ML-HSE06+SOC gives Zn0.0625Cd0.9375Se/CdS0.1875Se0.8125 on Zn0.575Cd0.425Se(110) (remark: this method failed a lab check) a VBM of Zn0.0625Cd0.9375Se relative to CdS0.1875Se0.8125 of 0.08 eV.
ML-HSE06+SOC gives a Ge0.15625Si0.84375/Ga0.25Al0.75As heterostructure grown on GaAs(001) (remark: this method failed a lab check) a VBM of Si0.84375Ge0.15625 relative to Al0.75Ga0.25As of 0.41 eV.
ML-HSE06+SOC predicts that a Ga0.9375In0.0625As/In0.125Al0.8125Ga0.0625As heterostructure grown on InP(001) (remark: this method failed a lab check) has a VBM of In0.0625Ga0.9375As relative to In0.125Al0.8125Ga0.0625As of 0.48 eV.
ML-HSE06+SOC gives an InP/In0.5Al0.5As0.75P0.25 heterostructure grown on InP(001) (remark: this method failed a lab check) a VBM of InP relative to In0.5Al0.5As0.75P0.25 of -0.12 eV.